orthorhombic AgBa<sub>2</sub>Ga<sub>3</sub> [Fmmm]
functional: ML-r²SCAN
reflectance (650 nm): 57 %